1. C₂YZr(0001) (space group R-3m): ML-r2SCAN meta-GGA WF 2.7 eV